Estimated by a model fitted to DFT

formula & case & functional & binding energy with pair and constituents neutral [eV] \\
\hline
wurtzite GaN & I in place of one N atom paired with a Fe_i interstitial & surrogate HSE06 & 0.31 \\